ML estimates for real and hypothetical materials

When Au₄Ba₂Ga₃Zn (P4̄m2) is calculated with ML-DFT (r2SCAN), the plasma frequency is 4.2 eV.
When the (0001) surface of Cs2Pb2O3 (R-3m) is calculated with ML-DFT (r2SCAN), the ionization potential is 2.8 eV.